The following values are all machine-learning estimates of the named functional's results, rather than calculations or measurements. Some random noise has been added.

For reference, the surrogate r2SCAN+rVV10 work of adhesion (energy per area to part the interface into relaxed surfaces, leaving the impurity where the energy is lower) for an overlayer of Sn(100) on delafossite-type PdCoO2(01-12) with H at a coverage of 1/2 ML at the buried interface (remark: this method has passed no lab check, and failed one on pairs that react) is 1.3 J/m2.
For the defect-pair binding energy of HfO2 (Pca21) with Ta at an interstitial site sitting right next to one Pd atom in place of a host Hf atom (remark: all defects neutral), surrogate HSE06 yields 8.8 eV.
In surrogate HSE06, the binding energy (separated minus paired, all defects neutral) associated with the Nb_i defect immediately neighbouring a vacancy on the O sublattice in SnO (P4/nmm) is about 0.4 eV.
The surrogate r2SCAN+rVV10 relaxed work of separation (cost per unit area of detaching the film, with the impurity on the more favourable face) for the W(110)/orthorhombic perovskite-type LaScO3(100) interface with 3.3 Mg atoms per square nanometre (remark: this method failed a lab check: a work of adhesion's change between two substrates) is about 1.3 J/m2.
[surrogate HSE06] The pair dissociation energy (energy needed to split the neutral pair into isolated neutral defects) for the first-neighbour pair formed by the Mn_Si substitutional defect and a single C interstitial in SiGe, ordered as zinc blende (the real alloy is random) is about 2.56 eV.
We consider Al3Sc(111) in contact with NbB(010) (CrB structure) across an interface containing F at 1/4 monolayer coverage (remark: not checked against measurements), for which the surrogate r2SCAN relaxed separation energy per unit area is about 2.47 J/m².
If you need the segregation energy (final minus initial energy as the dopant leaves the semiconductor interior for the best interface site) for one Fe atom in an interstitial position at the Si(001) face beneath a layer of Cr (bcc) (remark: an idealized interface), surrogate r2SCAN gives about -2.43 eV.
Going by surrogate r2SCAN, the minimum segregation energy (interface minus semiconductor interior, at the most favourable site) for an interface between Rh2Si and Si(110) containing one Ni atom in an interstitial position (remark: an idealized interface) should be about -1.5 eV.
The work of separation (relaxed, with the impurity staying on whichever surface gives the lower energy) that surrogate r2SCAN assigns to an overlayer of Cu3Au(111) on Al-ended 211 MAX-type Ti2AlN(0001) with P at a dose of 1.0e15 cm^-2 at the buried interface (remark: not checked against measurements) is 1.4 J/m2.
According to surrogate HSE06, the pair binding energy for an extra Na atom between lattice sites and one C atom in an interstitial position side by side in wurtzite ZnO (remark: all defects neutral) equals about 1.77 eV.
Note that the surrogate HSE06 pair binding energy (energy of the isolated neutral defects minus that of the neutral pair) for an extra C atom between lattice sites in the first coordination shell of one Fe atom in place of a host C atom in diamond is about 2.20 eV.
In the surrogate r2SCAN description of Bi(0001) bonded to Ti-ended 211 MAX-type Ti2AlN(0001) with F at a dose of 5.7e14 cm^-2 in between (remark: not checked against measurements), the work of separation after relaxation is about 0.64 J/m².
If you need the defect-defect binding energy for the nearest-neighbour pair of Fe substituting for Ge and an interstitial H atom in SiGe, ordered as zinc blende (the real alloy is random) (remark: all defects neutral), surrogate HSE06 gives 2.59 eV.
For the neutral complex binding energy for the 1NN complex of an interstitial Mo atom with a single Nb atom replacing Ge in germanium, the surrogate HSE06 value is 2.2 eV.
Within surrogate HSE06, the sequential binding energy (energy with which the preformed neutral cluster holds one further neutral interstitial) for an extra Zn atom between lattice sites attached to the vacancy-centred Ga4V cluster in Si (Fd-3m) comes to 3.1 eV.
In the case of NiAl(110) on TiB(101) (FeB structure) with an amount of Al equivalent to 0.17 ML trapped beneath the film (remark: not checked against measurements), the work of separation (relaxed, with the impurity staying on whichever surface gives the lower energy) from surrogate r2SCAN is 2.0 J/m2.
Question: For the Al-on-Si substitution at the plane of contact between TiAl and Si(111) (remark: an idealized interface), what is the dopant segregation energy in surrogate r2SCAN? Answer: about -1.4 eV.
